Estimates, from a fitted model

ML-estimated band gap [electronvolts]:
Cd₃Fe₅H₆O₁₈Si₃: 2.95
K₂Mg₁.₆Co₀.₄Cr₃O₁₂: 1.75
GdCsCoSe₃: 1.49
Zn2PdS4 (Imma): 1.40
TlCeS₃: 1.70
Ti₀.₇V₀.₃TlPO₅: 2.37
Sr₅Sn₀.₀₅Si₁.₉₅N₆ (C2/m): 2.60
GaN₀.₈O₀.₂: 3.22
Li₂SnCl₄.₅₉Br₁.₄₁ (Fm3̄m): 3.55
NaSmSe₂: 2.85
La2Sn2S2O5: 2.66
Sr₃Bi₂Se₂S₄: 1.07
Hf0.8Zr0.2Se2: 1.04
V₃InO₉: 2.52
Sr₂NiOsO₆: 0.62
Rb₃AlAs₂: 1.25